Estimated by a model fitted to DFT

F in an interstitial position next to an As-for-O substitution in sinoite (Si2N2O) was studied in ML-HSE06 (remark: shallow levels aren't counted), where its (2-/4-) level relative to the valence band maximum equals 6.44 eV. A Nb-for-Al substitution next to a Hf-for-Al substitution in AlN was studied in estimated HSE06 (remark: shallow levels aren't counted), where its (-/2-) level relative to the valence band maximum equals 5.49 eV.